Properties predicted by machine learning for materials that may not exist (not first-principles results):

Calculations on 1L MoSe2 in contact with TaC(100) with ML-r²SCAN+rVV10 with HSE06 band edges (remark: this method failed a lab check) yield an electron barrier of 0.3 eV.
Calculations on monolayer BiOCl on In(001) with ML-r²SCAN+rVV10 with HSE06 band edges (remark: this method failed a lab check) yield an electron barrier of -0.3 eV.
With ML-r²SCAN+rVV10 with HSE06 band edges, we obtain for 1L SnSe2 in contact with VS2 (remark: this method failed a lab check) an electron barrier of 0.5 eV.
With ML-r²SCAN+rVV10 with HSE06 band edges, we obtain for 1L h-BN in contact with HfTe2 (remark: this method failed a lab check) an electron barrier of 3.8 eV.